Output of a DFT surrogate for real and hypothetical materials:

Formula, Space group, System, Theory, Remark, Result
MoSc4Lu2N8, No. 44, (101) surface plane, ML-r²SCAN, -, E_surf 1.41 J/m²
ZnGaAsS, R3m, S vacancy, ML-HSE, further charges may be stable, transition level ε(+/0) measured from the VBM 0.52 eV
Ti in Pd at 850 K, -, -, ML-r²SCAN, -, GB segregation free energy 0.00 eV
ReB2 on a GaAs(001) substrate, -, -, ML-r²SCAN with HSE06 band edges, this method failed a lab check, electron barrier height 0.63 eV
Y7MoN8, C2/m, -, ML-r²SCAN+rVV10, -, ΔHf -1.81 eV atom⁻¹
NbSe, No. 194, -, ML-GGA-PBEsol, -, shear modulus of elasticity 85 GPa
Ba2TiO4(10-1) with an YMg(110) overlayer, -, -, ML-r²SCAN+rVV10, this method failed a lab check, ideal work of separation 1.38 J/m²
Rh(001) coating on OsO2(110), -, -, ML-r²SCAN+rVV10, this method failed a lab check, ideal work of separation 2.69 J/m²
"InP/GaSb0.0625As0.9375 heterostructure, (001) orientation, at the in-plane lattice constant of In0.875Al0.125As", -, -, ML-HSE06 + spin-orbit coupling, this method failed a lab check, conduction band step from InP to GaAs0.9375Sb0.0625 -0.24 eV
TeO2(101) with a CaZrO3(100) overlayer, -, -, ML-r²SCAN+rVV10, this method failed a lab check, ideal work of separation 1.12 J/m²
MnMgTeO6, No. 149, -, ML-r²SCAN+U, without LO-TO splitting, highest phonon wavenumber at q = 0 (without LO–TO splitting) 716 cm-1
BaCF, No. 12, -, ML-r²SCAN, -, electronic dielectric constant 2.76